A fitted model's guesses for possibly hypothetical materials (not calculations).

## P-6m2 GaSe(0001) on F-43m GaAs(110)
ML-r²SCAN+rVV10 with HSE06 band edges results
valence offset (film less substrate): -0.30 eV

## LaMg (100) deposited on TiN (100), coincidence cell 2
ML-r²SCAN+rVV10 results
remark: this method failed a lab check
work of separation: 1.52 J/m²

## a-SiO2/(Ag,P)Ox/a-HfO2 (Ag:P = 75:25 in the interlayer)
ML-r²SCAN results
remark: a learned potential made the glass; this method failed a lab check; the HfO2 is largely crystalline
threshold shift: -0.903 V

## RbSrMnF6 (C2)
ML-r²SCAN+U+rVV10 results
hole mass: 22.0 m_e